Machine-learning estimates, not calculations

Calculations on the cubic Ca(110)/rock-salt TbAs(100) interface with surrogate r2SCAN+rVV10 yield an ideal work of separation of 1.55 J/m^2.